| formula | space group | system | theory | remark | result |
|---|---|---|---|---|---|
| (001) orthorhombic Y₁₂Ga₃Si₆Ge₂Au surface | #74 | - | ML-r²SCAN | - | WF 3.19 eV |
| (111) orthorhombic Ni₂Pd₄P₃ surface | #38 | - | ML-r²SCAN | - | surface energy per unit area 1.01 J m⁻² |
| Hf4Zr15Po5As6P18 | C2/m | - | ML-r²SCAN | - | bulk modulus B_0 61 GPa |
| amorphous Si40Te45Se15 | - | - | ML-r2SCAN+D3 | a learned potential made the glass | formation energy per atom -0.07 eV/atom |
| Sb₂Te₂O bilayer | - | - | ML-r2SCAN+rVV10 | this method failed a lab check | reversible work of separation per unit interface area 0.322 J m⁻² |
| (401̄) monoclinic Au₆AlGe₂ surface | #12 | - | ML-GGA-PBEsol | - | WF 4.76 eV |
| (010) wurtz-stannite Ag₂CdSiS₄ surface | - | from the bulk band edges | ML-HSE | - | VBM depth below vacuum 6.08 eV |
| orthorhombic Na₄Br₃Cl | #31 | - | ML-r²SCAN | - | CBM effective mass 0.39 m_e |